Crystal, Space group, Case, Method, Remark, Result
Co6HfScB4, No. 149, -, ML-r2SCAN, -, mean imaginary dielectric constant ε₂ due to interband transitions at wavelengths of 800 to 2500 nm 36.4
PdSiS3, C2/m, -, ML-r²SCAN+rVV10, -, elastic stiffness C44 16.0 GPa
LaAu3I12, R-3c, -, ML-r2SCAN, -, effective LO phonon energy ħω_LO 12.0 meV
SnAl2Rh, No. 63, -, ML-r2SCAN, -, universal elastic anisotropy index 0.98
AgPt2, No. 6, -, ML-r2SCAN, -, elastic stiffness C12 156 GPa
Nb3Ca8As9O4, No. 160, -, ML-r2SCAN, -, interband contribution to ε_2 at 2 eV 7.3
PrCsSiSe4, No. 4, at a temperature of 300 K, ML-r²SCAN+rVV10, -, percentage share of four-phonon interactions in the scattering of heat-conducting phonons 9.7
"amorphous potassium-tellurium-selenium (23 at.% K, 65 at.% Te and 12 at.% Se)", -, -, ML-r²SCAN+rVV10, a learned potential made the glass, mean bond length ⟨d⟩ 2.859 Å